Machine-learning estimates, not calculations

Zr (0001)/Li2O (111) stack / estimated r2SCAN+rVV10 (remark: this method failed a lab check: a work of adhesion's change between two substrates) / work of separation: 0.89 J m-2
cubic NaBr (110)/tetragonal LaOCl (001) / estimated r2SCAN+rVV10 / work of separation: 0.32 J m-2
Fm-3m Co2MnSi(211) on Cmcm CaAg(010) / estimated r2SCAN+rVV10 / work of separation: 2.46 J m-2
P4/mbm Ta3B2(111) on Pnnm CrB4(100) / estimated r2SCAN+rVV10 / work of separation: 5.54 J m-2
body-centered cubic Ta (110)/cubic K2O (111) / estimated r2SCAN+rVV10 (remark: this method failed a lab check: work of separation) / work of separation: 0.47 J m-2
trigonal Zr5Te6 (10-10)/orthorhombic PtGe (011) / estimated r2SCAN+rVV10 / work of separation: 1.15 J m-2
Pm-3m AuZn(110) on Pm-3m TiRe(100) / estimated r2SCAN+rVV10 / work of separation: 3.57 J m-2
tetragonal BaTiO3 (100)/cubic InSb (100) / estimated r2SCAN+rVV10 / work of separation: 0.74 J m-2
cubic GeTe (111)/rhombohedral BiI3 (01-12) / estimated r2SCAN+rVV10 / work of separation: 0.43 J m-2
Pm-3m NiAl(110) on P-3m1 CaMg2As2(10-11) / estimated r2SCAN+rVV10 (remark: this method failed a lab check: work of separation) / work of separation: 1.02 J m-2
tetragonal ZrSiS (001)/CrB-type NiB (010) / estimated r2SCAN+rVV10 / work of separation: 0.94 J m-2
Fm-3m Rh(110) on Cc Cu2SnS3(010) / estimated r2SCAN+rVV10 (remark: this method failed a lab check: work of separation) / work of separation: 3.08 J m-2
F-43m GaN(111)B on P-3m1 ZrSe2(0001) / estimated r2SCAN+rVV10 / work of separation: 0.55 J m-2
Pd(001) on TaN(11−20) (ε-TaN structure) / estimated r2SCAN+rVV10 (remark: this method has passed no lab check, and failed one on pairs that react) / work of separation: 2.45 J m-2
Fm-3m SrS(100) on Pm-3m BaZrO3(100) / estimated r2SCAN+rVV10 / work of separation: 1.69 J m-2
hexagonal LaZn5 (0001)/β-Ta2N (11-2-1) / estimated r2SCAN+rVV10 / work of separation: 2.95 J m-2
hexagonal TaSi2 (10-10)/L12 ThRh3 (110) / estimated r2SCAN+rVV10 / work of separation: 5.26 J m-2
orthorhombic BaI2 (101)/trigonal CaSb2O6 (10-11) / estimated r2SCAN+rVV10 / work of separation: 0.67 J m-2
Pnnm Zr2Se(110) on Pnma TiSi(001) / estimated r2SCAN+rVV10 / work of separation: 3.25 J m-2
rhombohedral SmSI (0001)/cubic GaAs (111)B / estimated r2SCAN+rVV10 / work of separation: 0.2 J m-2
monoclinic Ni3Sn4 (001)/cubic SrTl (100) / estimated r2SCAN+rVV10 / work of separation: 1.72 J m-2
TiAl (101)/Nb2C (01−11) stack / estimated r2SCAN+rVV10 (remark: this method has passed no lab check, and failed one on pairs that react) / work of separation: 3.75 J m-2
cubic LaNi2 (110)/tetragonal Ni3P (100) / estimated r2SCAN+rVV10 / work of separation: 3.03 J m-2
orthorhombic YGe3 (001)/hexagonal Ti2AlC (0001) / estimated r2SCAN+rVV10 / work of separation: 3.51 J m-2
orthorhombic Nd2S3 (101)/cubic CaSe (100) / estimated r2SCAN+rVV10 / work of separation: 0.61 J m-2
tetragonal Ti5Se4 (110)/trigonal Sc2C (0001) / estimated r2SCAN+rVV10 / work of separation: 1.8 J m-2
orthorhombic NiGe (101)/orthorhombic Bi2SiO5 (110) / estimated r2SCAN+rVV10 (remark: this method failed a lab check: work of separation) / work of separation: 1.17 J m-2
γ-Ni (100)/hexagonal BaAgSb (10-10) / estimated r2SCAN+rVV10 (remark: this method failed a lab check: work of separation) / work of separation: 1.57 J m-2
trigonal BaMg2Sb2 (0001)/rhombohedral KYS2 (0001) / estimated r2SCAN+rVV10 / work of separation: 0.23 J m-2
monoclinic Ni3Sn4 (20-1)/orthorhombic ZrTe5 (010) / estimated r2SCAN+rVV10 / work of separation: 0.75 J m-2
rhombohedral Ni3Se2 (10-11)/tetragonal MgF2 (100) / estimated r2SCAN+rVV10 (remark: this method failed a lab check: work of separation) / work of separation: 0.28 J m-2
oP10-CrB4 (101)/cubic CsPbF3 (100) / estimated r2SCAN+rVV10 (remark: this method failed a lab check: work of separation) / work of separation: 0.63 J m-2